These calculated values have been blurred a little, so none is exact.

The metastable transition level above valence band (0/-1) for interstitial F next to interstitial O in zinc-blende SiGe (F-43m, an ordered alloy), according to approximate hybrid DFT (HSE06), is about 0.15 eV.
The approximate hybrid DFT (HSE06) functional places the transition level above valence band (-3/-4) for a defect pair of a substitutional titanium impurity at the hafnium site and a vacancy on the silicon sublattice (Ti_{Hf}–V_{Si}) in zircon-type HfSiO4 (remark: Ti_Hf–v_Si(-4) may not be converged; Ti_Hf–v_Si can rearrange into a lower defect) at 2.90 eV.
Checked the approximate DFT (r2SCAN) energy relative to the main interface site (in place of Ga, in the eighth atomic layer of GaAs) for Sc in place of Al or Ga at the interface of Al0.5Ga0.5As on GaAs(001) (1.56×10¹⁴ per cm²) and got 0.09 eV.
The predicted migration barrier (in all three dimensions) for migration of the bromine interstitial in rhombohedral YOF (No. 166, +1 charge state), using approximate hybrid DFT (HSE06), is about 2.11 eV.
